Machine-learning estimates, not calculations

[ML-estimated r2SCAN+rVV10] orthorhombic CaCl2(110) grown on chalcopyrite CuInTe2(110): work of separation = 0.24 J m⁻²
[ML-estimated r2SCAN+rVV10] rutile RuO2(100) grown on hexagonal WC(10-10): work of separation = 2.38 J m⁻²
[ML-estimated r2SCAN+rVV10] cubic YH2(110) grown on orthorhombic BaZnF4(010) (remark: this method failed a lab check: work of separation): work of separation = 0.98 J m⁻²
[ML-estimated r2SCAN+rVV10] cubic RbH(110) grown on chalcopyrite CuInTe2(110): work of separation = 1.01 J m⁻²
[ML-estimated r2SCAN+rVV10] Cmcm YGe3(010) on P63/mmc Co(0001): work of separation = 3.65 J m⁻²
[ML-estimated r2SCAN+rVV10] Pm-3n V3Sn(110) on P4/nmm BaHI(001) (remark: this method failed a lab check: work of separation): work of separation = 0.72 J m⁻²
[ML-estimated r2SCAN+rVV10] D88 Ti5Si3(10-10) grown on rhombohedral GeTe(11-20) (remark: this method failed a lab check: work of separation): work of separation = 2.58 J m⁻²
[ML-estimated r2SCAN+rVV10] tetragonal CrO2(110) grown on cubic SrMg(110): work of separation = 3.05 J m⁻²
[ML-estimated r2SCAN+rVV10] Cu3Au-type PaIr3(110) grown on cubic TiN(100): work of separation = 3.22 J m⁻²
[ML-estimated r2SCAN+rVV10] bcc Nb(110) grown on triclinic CaGe2O5(010) (remark: this method failed a lab check: work of separation): work of separation = 2.5 J m⁻²
[ML-estimated r2SCAN+rVV10] orthorhombic Co2Si(001) grown on cubic RuAl(100): work of separation = 5 J m⁻²
[ML-estimated r2SCAN+rVV10] orthorhombic Ir3Si4(100) grown on tetragonal AgIn5Se8(001) (remark: this method failed a lab check: work of separation): work of separation = 0.97 J m⁻²
[ML-estimated r2SCAN+rVV10] cubic Mo3Ge(100) grown on tetragonal ZnP2(001) (remark: this method failed a lab check: work of separation): work of separation = 2.71 J m⁻²
[ML-estimated r2SCAN+rVV10] trigonal ZrTe2(0001) grown on orthorhombic ZrTe5(010): work of separation = 0.23 J m⁻²
[ML-estimated r2SCAN+rVV10] Ir(111) coating on TaC(001) (remark: this method has passed no lab check, and failed one on pairs that react): work of separation = 3.62 J m⁻²
[ML-estimated r2SCAN+rVV10] hexagonal AlB2(10-11) grown on rock-salt PaAs(100): work of separation = 1.82 J m⁻²
[ML-estimated r2SCAN+rVV10] P6/mmm TiB2(0001) on P63/mmc Cr2AlC(0001): work of separation = 5.94 J m⁻²
[ML-estimated r2SCAN+rVV10] hexagonal YCu5(11-21) grown on fcc Co(111): work of separation = 3.33 J m⁻²
[ML-estimated r2SCAN+rVV10] cubic SrPd2(100) grown on cubic SrF2(110) (remark: this method failed a lab check: work of separation): work of separation = 0.78 J m⁻²
[ML-estimated r2SCAN+rVV10] perovskite LaRhO3(001) grown on cubic SrTiO3(110): work of separation = 3.09 J m⁻²
[ML-estimated r2SCAN+rVV10] orthorhombic LaScO3(100) grown on orthorhombic BaTiO3(010): work of separation = 2.74 J m⁻²
[ML-estimated r2SCAN+rVV10] cubic CdF2(110) grown on cubic Li2Se(111): work of separation = 1.2 J m⁻²
[ML-estimated r2SCAN+rVV10] cubic Ir(100) grown on trigonal Er2O2Se(01-11) (remark: this method failed a lab check: work of separation): work of separation = 1.75 J m⁻²
[ML-estimated r2SCAN+rVV10] orthorhombic AlInN2(100) [wurtzite (11-20)] grown on monoclinic ZrSe3(001): work of separation = 0.47 J m⁻²
[ML-estimated r2SCAN+rVV10] hexagonal Mg(0001) grown on cubic NaBr(110) (remark: this method failed a lab check: work of separation): work of separation = 0.22 J m⁻²
[ML-estimated r2SCAN+rVV10] trigonal Co2AlSi2(01-11) grown on tetragonal FePt(001): work of separation = 4.65 J m⁻²
[ML-estimated r2SCAN+rVV10] antifluorite Ir2P(100) grown on tetragonal W2B(211): work of separation = 5.89 J m⁻²
[ML-estimated r2SCAN+rVV10] P4/mbm Ta3B2(100) on P63/mmc Ho(10-10): work of separation = 3.85 J m⁻²
[ML-estimated r2SCAN+rVV10] tetragonal YSi2(001) grown on tetragonal TaO2(100): work of separation = 1.31 J m⁻²
[ML-estimated r2SCAN+rVV10] Pm-3m SrMg(100) on P63/mmc Cr2AlC(10-10): work of separation = 1.9 J m⁻²
[ML-estimated r2SCAN+rVV10] Pm-3m NiAl(111) on Pnma NiGe(101): work of separation = 3.33 J m⁻²
[ML-estimated r2SCAN+rVV10] cubic Tl2PtCl6(100) grown on tetragonal BaTe2(112): work of separation = 0.43 J m⁻²